Estimates only: a machine-learned model predicted what each named method would give, and no value below is a calculation or measurement. Some random noise has been added.

Density functional theory with ML-predicted hybrid DFT (HSE06) puts the pairing energy for neutral pair from neutral constituents (> 0 is attractive) for the manganese–molybdenum complex (Mnᵢ–Moᵢ) in CdTe at 3.4 eV.
According to ML-predicted hybrid DFT (HSE06), the pair binding energy (neutral defects, positive if bound) for the carbon-silver pair (C(O)–Ag(Sc)) in cubic Sc2O3 (Ia-3, cubic) equals 2.3 eV.
Using ML-predicted hybrid DFT (HSE06), we find that the complex binding energy for neutral defects (positive if bound) for a carbon–boron defect pair (C_O–B_i) in sinoite (disilicon dinitride oxide) is 6.07 eV.
Note on the carbon–molybdenum complex (C$_\text{i}$–Mo$_\text{i}$) in anatase titanium(IV) oxide (I4$_{1}$/amd, tetragonal): binding energy (neutral pair from neutral constituents, isolated defects minus complex) with ML-predicted hybrid DFT (HSE06) is about 3.02 eV.
ML-predicted hybrid DFT (HSE06) puts the binding energy (positive if they attract) (between neutral defects) for a defect pair of Be on the Al site and As on the O site in theta-Al₂O₃ at 2.1 eV.
Next is Ge on Si's site next to interstitial Pt in α-quartz SiO2 (P3221), where ML-predicted hybrid DFT (HSE06) puts the binding energy (positive if they attract) (between neutral defects) at 1.4 eV.
Going by ML-predicted hybrid DFT (HSE06), the Eb (neutral defects, positive means attraction) for a nearest-neighbor V_O–As_O pair in monoclinic ZrO₂ (P2₁/c, monoclinic) should be 3.1 eV.
For the binding energy (positive if they attract) (between neutral defects) for a vacancy of Be next to interstitial Cl in wurtzite BeO (P63mc), the ML-predicted hybrid DFT (HSE06) value is 7.0 eV.
Q: What is the ML-predicted hybrid DFT (HSE06) pairing energy (isolated defects minus complex) for neutral defects for As_Be-Ti_i in wurtzite BeO? A: 1.35 eV.
Modelling the $\mathrm{Fe_{Cd}}$–$\mathrm{Co_{i}}$ complex in CdTe with ML-predicted hybrid DFT (HSE06), one finds that the binding energy (> 0 is attractive) for neutral defects is 1.5 eV.
Applied to Cd incorporated on the La sublattice complexed with a W interstitial defect in A-lanthana, ML-predicted hybrid DFT (HSE06) gives the binding energy (> 0 is attractive) for neutral pair from neutral constituents as 5.8 eV.
Within the ML-predicted hybrid DFT (HSE06) approximation, the binding energy Eb (neutral defects, energy released on pairing) for a defect pair of bismuth incorporated on the indium sublattice and a gallium vacancy defect in InGaZnO₄ (IGZO) (P2/m, an ordered alloy) takes the value 3.1 eV.
For substitutional carbon on the S site in the first coordination shell of selenium occupying one S site in monolayer MoS2, ML-predicted hybrid DFT (HSE06) gives the neutral-state binding energy as 0.48 eV.
